Learned estimates of DFT results (not simulated directly).

## Pmc21 AlGaN2(010) [wurtzite (10-10)] on F-43m CdS(100)
ML-r²SCAN+rVV10 with HSE06 band edges results
valence offset (film less substrate): -0.38 eV

## F-43m AlP(110)/P4/nmm AgLaOS(102) junction
ML-r²SCAN+rVV10 with HSE06 band edges results
valence offset (film less substrate): 0.31 eV

## P21/c TaON(100)/Pna21 CdP2(110) junction
ML-r²SCAN+rVV10 with HSE06 band edges results
valence offset (film less substrate): -2.15 eV

## Ibam Ba2ZnAs2(010)/Fm-3m PbS(100) junction, coincidence cell 3
ML-r²SCAN+rVV10 with HSE06 band edges results
valence offset (film less substrate): 0.20 eV

## I4/mmm SnF4(001)/Immm Sr2PdO3(001) junction
ML-r²SCAN+rVV10 with HSE06 band edges results
valence offset (film less substrate): -4.41 eV

## I4/mmm Ba2ZnN2(001)/Fddd BaAu2P4(001) junction
ML-r²SCAN+rVV10 with HSE06 band edges results
valence offset (film less substrate): 0.13 eV

## F-43m AlSb(110) on R-3c RhF3(0001)
ML-r²SCAN+rVV10 with HSE06 band edges results
valence offset (film less substrate): 2.07 eV

## Fm-3m Li2O(111) on Pmc21 InGaN2(110) [wurtzite (10-10)]
ML-r²SCAN+rVV10 with HSE06 band edges results
valence offset (film less substrate): -1.31 eV

## Pnma BaCO3(001)/P2/c ScTaO4(010) junction
ML-r²SCAN+rVV10 with HSE06 band edges results
valence offset (film less substrate): 0.29 eV

## I4/mmm CsAuCl3(001)/P4/nmm WO3(001) junction
ML-r²SCAN+rVV10 with HSE06 band edges results
valence offset (film less substrate): 1.94 eV

## Pa-3 RuTe2(100)/F-43m ZnS(110) junction
ML-r²SCAN+rVV10 with HSE06 band edges results
valence offset (film less substrate): 0.62 eV

## Immm Na2PtO2(001)/P63/mmc SrCuAs(10-10) junction
ML-r²SCAN+rVV10 with HSE06 band edges results
valence offset (film less substrate): -1.81 eV

## R-3m BaNiF6(11-20) on Immm Sr2PdO3(001)
ML-r²SCAN+rVV10 with HSE06 band edges results
valence offset (film less substrate): -2.63 eV

## P-3m1 Ag2BaS2(0001)/I-42d CuInSe2(101) junction
ML-r²SCAN+rVV10 with HSE06 band edges results
valence offset (film less substrate): -0.28 eV

## I-42d AgInSe2(110)/Pnma GeSe(100) junction
ML-r²SCAN+rVV10 with HSE06 band edges results
valence offset (film less substrate): -0.55 eV

## Pnma LaYO3(110)/Fm-3m SrS(100) junction
ML-r²SCAN+rVV10 with HSE06 band edges results
valence offset (film less substrate): -1.00 eV

## Pmn21 Cu2CdSiS4(010)/Fm-3m GeTe(100) junction
ML-r²SCAN+rVV10 with HSE06 band edges results
valence offset (film less substrate): -1.38 eV

## P4/nmm BiOI(001)/I41/a CaMoO4(001) junction
ML-r²SCAN+rVV10 with HSE06 band edges results
valence offset (film less substrate): 1.34 eV

## Fm-3m KCl(110)/Fm-3m Li3Sb(111) junction
ML-r²SCAN+rVV10 with HSE06 band edges results
valence offset (film less substrate): -5.35 eV

## Pnma YF3(010)/I4/mmm La2O2Te(101) junction
ML-r²SCAN+rVV10 with HSE06 band edges results
valence offset (film less substrate): -6.90 eV

## P-43m Cu3NbSe4(110) on R-3m KTbS2(10-14)
ML-r²SCAN+rVV10 with HSE06 band edges results
remark: 4f levels left out
valence offset (film less substrate): 0.72 eV

## Fm-3m CsF(100)/R-3c AlF3(11-20) junction
ML-r²SCAN+rVV10 with HSE06 band edges results
valence offset (film less substrate): 5.36 eV

## R3m GeTe(11-20)/Cmc21 Zn2PN3(100) junction
ML-r²SCAN+rVV10 with HSE06 band edges results
valence offset (film less substrate): 1.79 eV

## R-3m RbNdS2(0001)/Fd-3m Ge(111) junction
ML-r²SCAN+rVV10 with HSE06 band edges results
remark: 4f levels left out
valence offset (film less substrate): -0.47 eV

## F-43m BAs(100)/I4/mmm Ba2ZrO4(001) junction
ML-r²SCAN+rVV10 with HSE06 band edges results
valence offset (film less substrate): 3.69 eV

## P3121 BiPO4(10-10)/P-4m2 InGaAs2(001) [zincblende (100)] junction
ML-r²SCAN+rVV10 with HSE06 band edges results
valence offset (film less substrate): -3.53 eV

## P63mc ZnO(11-20) on F-43m TaRuSb(100)
ML-r²SCAN+rVV10 with HSE06 band edges results
valence offset (film less substrate): -1.93 eV

## Pnma ThS2(011)/Fm-3m SrO(100) junction, coincidence cell 2
ML-r²SCAN+rVV10 with HSE06 band edges results
valence offset (film less substrate): -0.06 eV

## R-3m RbHoS2(11-20)/Fm-3m SrSe(100) junction
ML-r²SCAN+rVV10 with HSE06 band edges results
remark: 4f levels left out
valence offset (film less substrate): -0.42 eV

## Pn-3m SiC2N4(110)/Pm-3m PbTiO3(100) junction
ML-r²SCAN+rVV10 with HSE06 band edges results
valence offset (film less substrate): -0.88 eV

## Pm-3m PbTiO3(100) on P42/nmc ZrO2(001)
ML-r²SCAN+rVV10 with HSE06 band edges results
valence offset (film less substrate): 1.77 eV

## R-3 Y6WO12(01-12)/P42/nmc HfO2(001) junction
ML-r²SCAN+rVV10 with HSE06 band edges results
valence offset (film less substrate): 0.91 eV